Approximate values from a learned model for real and hypothetical materials (not simulated directly)

Al4GeS4 (Pa-3), Al/Ge site exchange, charge: 0
functional: ML-r²SCAN+rVV10
antisite pair formation energy (nearby sites): 2.74 eV

amorphous Ge-Sb-Te (20 at.% Sb and 12 at.% Te, balance Ge)
functional: ML-r²SCAN+rVV10
remark: a learned potential made the glass
energy of formation ΔEf: 0.16 eV atom⁻¹